ML estimates for known or invented materials:

Compound  Space group  System  Theory  Remark  Result
CoSi$_{2}$(111)/1L-HfS$_{2}$ junction  -  -  ML-r2SCAN+rVV10  -  work of separation without relaxation 0.40 J m⁻²
HgAl$_{2}$SiAs$_{4}$  I$\bar{4}$2m, #121  at T = 300 K  ML-r2SCAN  -  phonon thermal conductivity of the isotopically pure crystal 6.9 W/(m·K)
N$_{12}$H$_{14}$ZnF$_{3}$O$_{2}$  P$\bar{1}$, #2  -  ML-r2SCAN+rVV10  -  electron band mass 15.8 m_e
NiP/ZnO(10$\bar{1}$0)  -  -  ML-r2SCAN with HSE06 band edges  this method failed a lab check  electron barrier height 0.03 eV
La$_{4}$TiSiO$_{10}$  Cmcm, #63  -  ML-r2SCAN  -  hole eff. mass 3.21 m_e
IrV$_{2}$S$_{4}$ (2 2 $\bar{1}$)  C2/m, #12  -  ML-RPBE  -  specific surface energy 0.49 J m⁻²
LiF(110) (rock salt structure) with a Cr(110) overlayer  -  -  ML-r2SCAN+rVV10  this method failed a lab check  work of separation W$_{sep}$ 0.75 J m⁻²
BaZrO3/NaNbO3 on PbHfO3(001)  -  -  an ML model of a dielectric-dependent hybrid + spin-orbit coupling  this method failed a lab check  CBM of NaNbO$_{3}$ relative to BaZrO$_{3}$ -1.83 eV
ZnYPS  R3m  -  ML-r2SCAN  -  electronic contribution to the dielectric constant 7.85
Rh(100)/1L-PdSe$_{2}$ junction  -  -  ML-r2SCAN+rVV10  -  work of separation without relaxation 3.09 J m⁻²
Lu2Sc2TeSe2  Cm  (20-1) surface  ML-r2SCAN+rVV10  -  specific surface energy 0.90 J m⁻²
Hf$_{5}$PtSb$_{2}$ (3 1 0)  I4/mcm, #140  -  ML-BEEF-vdW, on RPBE's structures  -  BEEF-vdW oxygen adsorption energy E$_{ads}$ -3.47 eV
Cr$_{3}$Ta/a-HfO$_{2}$ stack  -  -  ML-r2SCAN  a learned potential made the glass  ideal work of separation with unrelaxed surfaces 3.19 J m⁻²
Hf$_{2}$GaGe  P2$_{1}$/m, #11  -  ML-r2SCAN  -  ħω_p 4.04 eV
Mg$_{4}$Ag$_{20}$Pd$_{21}$F$_{3}$  Cmcm, #63  -  ML-r2SCAN  -  ħω_p 4.18 eV
CoTi$_{3}$Se$_{6}$  R$\bar{3}$, #148  -  ML-r2SCAN  -  predicted E$_{gap}$ 0.00 eV
La2Ag3Fe2  Cmcm  (041) surface  ML-r2SCAN  -  work function φ 3.14 eV
Rb$_{2}$Zn(SeO$_{3}$)$_{2}$  R$\bar{3}$m, #166  -  ML-r2SCAN  -  predicted E$_{gap}$ 4.71 eV
MgS$_{1-x}$Se$_{x}$ (x = 0.4375)/ZnSe interface on a (001) GaAs substrate  -  -  ML-HSE06 + spin-orbit coupling  this method failed a lab check  CBM of ZnSe relative to MgS$_{0.5625}$Se$_{0.4375}$ -0.46 eV
La$_{2}$ZnGa$_{2}$  C2/m, #12  -  ML-HSE06  -  predicted E$_{gap}$ 0.00 eV
crystalline Lu3Ga on amorphous Al2O3  -  -  ML-r2SCAN  a learned potential made the glass; this method failed a lab check  effective work function of the metal on the dielectric 3.35 eV
Pb$_{8}$Zr$_{7}$MnO$_{24}$  R3, #146  -  ML-HSEsol  -  predicted E$_{gap}$ 3.72 eV
YSiTe$_{3}$  P2$_{1}$/c, #14  at T = 300 K  ML-r2SCAN+rVV10  -  phonon thermal conductivity of the isotopically pure crystal 0.81 W/(m·K)
amorphous SrWNiMo alloy (atomic ratio Sr:W:Ni:Mo = 44:33:15:8)  -  -  ML-r2SCAN  a learned potential made the glass  density ρ 6.58 g/cm³